| formula | space group | case | theory | remark | result |
|---|---|---|---|---|---|
| cubic Au2CuSn | Fm-3m | (311) surface | an ML model of the study of adsorption in HSE06+D4 (starting from r²SCAN's structures) | - | hydrogen adsorption energy E_ads at the HSE06-D4 level 0.0 eV |
| 49.4SiO2-32.9TiO2-11.8Y2O3-5.9La2O3 glass (mol%) | - | - | ML-r2SCAN | a learned potential made the glass | estimated electronic band gap taking tail states into account 3.4 eV |
| LaRu2 on InAlAs2(001) | - | - | ML-r2SCAN | - | interfacial energy per unit area (γ_int) -1.3 J m⁻² |
| monoclinic As2Ba3Mo3O14 | C2/c | - | ML-r²SCAN+U | - | G-modulus 25 GPa |
| CsPbBr2F9 | P21/c | (100) surface | ML-r2SCAN | - | surface energy per unit area 0.1 J m⁻² |
| monoclinic CaO20P7Y | C2/c | (11-1) surface | ML-r2SCAN | - | surface energy per unit area 0.7 J m⁻² |
| lanthanum monogermanide/beryllium telluride (001) Schottky contact | - | - | ML-r²SCAN with HSE06 band edges | this method failed a lab check | n-type Schottky barrier 1.3 eV |
| orthorhombic BeNbO3 | Pnma | (210) surface | ML-r2SCAN | - | valence band maximum below the vacuum level 4.1 eV |